Predictions of a model fitted to DFT for known or invented materials (not simulated directly):

With ML-r2SCAN, we obtain for SrCaHgP₂ [Cmc2₁] an atomisation energy per atom of 3.27 eV/atom. Calculations on hexagonal MoSe₂(0001) covered by tetragonal ZnGeAs₂(101) with ML-r2SCAN+rVV10 with HSE06 band edges yield a CBO (ZnGeAs₂ − MoSe₂) of 0.11 eV. With ML-r2SCAN with HSE06 band edges, we obtain for the interface between VIr₃ and ZnO(10-10) (remark: this method failed a lab check) a barrier height Φ_Bp of 2.54 eV. With ML-r2SCAN+rVV10 shifted to the HSE06 gap, we obtain for Pb₇Sb₂F₂₀ [P2₁/m] a refractive index in the long-wavelength limit of 1.81.